Output of a DFT surrogate for known or invented materials (not simulated directly):

- Ca2F8Si in P1, triclinic, v_F defect, under the most favorable growth conditions for the defect: ML-r2SCAN with HSE06 band edges (remark: further charges may be stable) formation energy with Fermi level in mid gap -0.03 eV
- DyLiTe2 in R-3m, rhombohedral, Pd_i defect: an ML model of the study of a defect (r2SCAN+rVV10, against HSE06's band edges) (remark: further charges may be stable) defect's formation energy in mid-gap, under the growth that favours it 1.01 eV